ML-r²SCAN+U predicts that cupromolybdite (Mo2Cu3O9) has a shear modulus G of 27.4 GPa.

ML-PBEsol predicts that Y9Na2PS6 [Aea2] has a shear modulus G of 39.1 GPa.

ML-r2SCAN gives PtCuY2 [Amm2] a shear modulus G of 26.5 GPa.

ML-r2SCAN predicts that ordered Ba0.5Sr0.5VO3 [P6_3/mmc] has a shear modulus G of 75 GPa.

ML-HSE06 gives Ga2TaY4SbO14 [Cc] a shear modulus G of 86 GPa.

ML-r²SCAN+rVV10 gives YLaC3N6 [C2/m] a shear modulus G of 27.1 GPa.

ML-r2SCAN gives Li2TiS3 [C2/c] a shear modulus G of 38.0 GPa.

ML-r²SCAN+U predicts that IrRh2MnO8 [Cmmm] has a shear modulus G of 103 GPa.